Surrogate-model predictions

Formula	Space group	System	Method	Remark	Result
corundum (Al2O3)	-	complex of Cl substituting for O and a Fe_Al substitution	ML-predicted HSE06	shallow levels aren't counted	-1/-2 level, VBM-referenced 7.99 eV
4H-SiC	-	B on the C site next to an extra, interstitial Fe atom	surrogate HSE06	-	binding energy (positive if they attract) (B_C(-1) + Fe_i(+1) → B_C–Fe_i(0)) 1.08 eV
HfO2	Pca21	As on the Hf site paired with W at a Hf site	ML-estimated HSE06	-	binding energy associated with As_Hf(-3) + W_Hf(0) → As_Hf–W_Hf(-3) 0.43 eV